Formula & Symmetry & Case & Theory & Remark & Result \\
\hline
AgAlTe2 & Pmc21, #26 & - & ML-r2SCAN meta-GGA & - & estimated band gap 1.08 eV \\
glassy B-P-Na-O (cation ratio B:P:Na = 50:27:23) & - & - & ML-r²SCAN with HSE06's shift & a learned potential made the glass; this method failed a lab check & estimated Tauc gap 7.34 eV \\
Pb (001) on Li2O (110) (antifluorite type) & - & - & ML-r²SCAN+rVV10 & this method failed a lab check & work of separation 0.48 J/m² \\
W2Nb2C3 (201) surface & C2/m, #12 & - & ML-r2SCAN meta-GGA & - & work function 3.89 eV \\
glassy (Zr0.74Ti0.26)O2 & - & - & ML-r2SCAN meta-GGA & a learned potential made the glass & static dielectric constant 25.2 \\
BaHf4N6 & C2/m, #12 & neutral N vacancy defect (VN), N-rich & ML-r2SCAN meta-GGA & - & formation energy 3.38 eV \\
Ba2SrHgAs3Rh4 & P4/mmm & - & ML-r2SCAN meta-GGA & - & plasma frequency 3.19 eV \\
FePt3V8 & P2/m, #10 & - & ML-r2SCAN meta-GGA & - & estimated band gap 0.00 eV \\